{"formula": "Bi3 Sr1", "sg": "I4/mmm", "xc": "ML-r2SCAN+rVV10", "bulk modulus of elasticity [GPa]": 43}